Surrogate-model predictions

Task: estimate the ML-estimated HSE result for the Cu–O complex (Cu_Hf–Oᵢ) in monoclinic HfO₂.
Answer: complex binding energy ((Cu_Hf-Oᵢ)[5−] from Cu_Hf[3−] + Oᵢ[2−], positive if bound) -0.62 eV

Q: What does ML-predicted r²SCAN give for V_Si-mediated Na_Si diffusion in 3C-SiC (q=+1)?
A: The migration barrier is 5.46 eV.